MgGa2O4(001)/Os(0001) interface / ML-r2SCAN+rVV10 with HSE06 band edges / electron injection barrier 1.78 eV
cubic KMgF3(100)/cubic GaAs(110) junction / ML-r2SCAN+rVV10 with HSE06 band edges / ΔE_v (KMgF3 relative to GaAs) -4.42 eV
cubic GaV6P (space group Pm-3) / ML-r²SCAN / modulus of elasticity in shear 81 GPa
Ni7GaP2 (space group I4/mmm), (103) surface / an ML model of the study of adsorption in HSE06+D4 (starting from r2SCAN's structures) / adsorption energy of sulfur from HSE06 with the D4 dispersion correction -2.22 eV
monoclinic Al2CaBaTe5 (space group C2/c) / ML-r2SCAN+rVV10 / ΔE_f -1.20 eV atom⁻¹
Mo(100) contact to 1L-MoS2 / ML-r2SCAN+rVV10 / work of adhesion W_adh for rigid separation 2.69 J/m²
Fm-3m Co2MnSi(111) on Pm-3m Ca3BiN(110) / ML-r2SCAN+rVV10 (remark: this method failed a lab check) / work of separation per unit area 1.90 J/m²
orthorhombic ordered Si0.8Ge0.2 (space group Imma), (110) slab / ML-r²SCAN / surface energy 1.40 J/m²
ZrN(100) contact to 1L-ZrS3 / ML-r2SCAN+rVV10 with HSE06 band edges (remark: this method failed a lab check) / electron injection barrier 0.19 eV
tetragonal ZrTbSb (space group I4/mmm), (103) slab / ML-r²SCAN / work function φ 3.55 eV
β-W(100)/cubic Ge(100) junction / ML-r2SCAN+rVV10 (remark: this method failed a lab check) / work of separation per unit area 3.66 J/m²
SrO-terminated SrTiO3(001)/Ta(110) interface / ML-r2SCAN+rVV10 with HSE06 band edges / electron injection barrier -0.10 eV
P63/mcm Mn5Ge3(0001) on P-3m1 Mg3Nb6O11(01-12) / ML-r2SCAN+rVV10 (remark: this method failed a lab check) / work of separation per unit area 2.02 J/m²
orthorhombic MoMgTi (space group Fmm2), (011) slab / ML-r2SCAN+rVV10 / surface energy 1.91 J/m²
cubic Al6Ir7Ge8 (space group Im-3m) / ML-r²SCAN / K_0 173 GPa
Zr2CuAu3 (space group Imm2), neutral Cu vacancy, Cu-rich / ML-r²SCAN / E_form 0.98 eV
Sc5Ti4Ni15Sn18Ge6 (space group P3m1) / ML-r²SCAN / modulus of elasticity in shear 60 GPa
La6Ga5 (space group P-31m), (11-21) surface / ML-r²SCAN / work function φ 3.01 eV
bilayer Nb2PdS6 / ML-r2SCAN+rVV10 (remark: this method failed a lab check) / separation energy per unit area 0.350 J/m²
Ge49S32Ga19 glass / ML-HSE06 (remark: a learned potential made the glass) / predicted band gap excluding tail states 1.84 eV
amorphous Si68Al32 oxynitride with 13% N / ML-HSE06 (remark: a learned potential made the glass) / predicted band gap including tail states 5.02 eV
orthorhombic Sc2BiYO6 (space group Pmc2_1) / ML-DD-RSH-CAM with spin-orbit coupling / predicted E_g 4.69 eV
tetragonal ordered NbRu2Ge0.5Sn0.5 (space group P4/mmm), (112) slab / ML-r²SCAN / surface energy 1.61 J/m²
orthorhombic LiAg3Pd (space group Cmcm) / ML-r²SCAN / ω_p 6.50 eV